Formula; Symmetry; Case; Functional; Remark; Result
K6AcYB4O12; P-1, triclinic; -; ML-r²SCAN; -; E_f -2.69 eV/atom
amorphous Hf83Mg13Si4 oxynitride with 44% N; -; -; ML-r2SCAN with HSE06's shift; "a learned potential made the glass; this method failed a lab check"; predicted Tauc gap 3.44 eV
Al4TiO8; C2/m, monoclinic; N substitutional on O; ML-r2SCAN with HSE06 band edges; further charges may be stable; acceptor ionization energy (0/-) 1.91 eV
GaTa3N6; Pmmn, orthorhombic; -; ML-r²SCAN; -; ε_∞ (r2SCAN) 10.3
Mn solute in Ti at 850 K; -; -; ML-r²SCAN; -; segregation free energy at grain boundaries (ΔF_seg) -0.17 eV
a-NbTaS5 on top of GaN; -; -; ML-r2SCAN with hybrid band edges; "a learned potential made the glass; this method failed a lab check"; ΔE_c (NbTaS5 relative to GaN) 0.79 eV
amorphous cobalt-boron-carbon (9 at.% Co, 20 at.% B and 71 at.% C, density 2.778 g/cm³); -; -; ML-r2SCAN+rVV10; a learned potential made the glass; energy of formation from the elements 0.50 eV/atom
Immm K2PtS2(011) on I-42d CuAlTe2(110), fit 3; -; -; ML-r2SCAN+rVV10 with HSE06 band edges; -; ΔE_v (K2PtS2 relative to CuAlTe2) -0.16 eV
VPt2 on GaP(001); -; -; ML-r²SCAN; -; interfacial energy γ 0.82 J/m²
junction between Al0.6875Ga0.3125As0.1875Sb0.8125 and In0.625Al0.1875Ga0.1875As0.125Sb0.875 (substrate: In0.125Al0.875Sb(001)); -; -; ML-HSE06+SOC; this method failed a lab check; ΔE_c (In0.625Al0.1875Ga0.1875As0.125Sb0.875 relative to Al0.6875Ga0.3125As0.1875Sb0.8125) -0.47 eV
Sn2Te3; P-1, triclinic; -; ML-r²SCAN; without LO-TO splitting; highest-frequency Γ mode without LO–TO splitting 171 1/cm
monolayer SnS2 on Pt3Sn(111); -; -; ML-r2SCAN+rVV10 with HSE06 band edges; this method failed a lab check; electron barrier height 0.20 eV
Y3Zn4Hg; R-3m, rhombohedral; (11-26)-oriented surface; ML-r²SCAN; -; work function Φ 3.47 eV
NaMo2N3; P63/mmc, hexagonal; (0001)-oriented surface; an ML model of the study of adsorption in HSE06 (starting from r2SCAN's structures); -; E_ads(H) from HSE06 -0.12 eV
interface between Au(111) and B-terminated AlB2(0001); -; -; ML-r2SCAN+rVV10; this method failed a lab check; work of separation (WoS) 2.29 J/m²
LaPb3; Pm-3m; -; ML-PBEsol+SOC; -; resistivity ρ at 300 K 27.4 μΩ-cm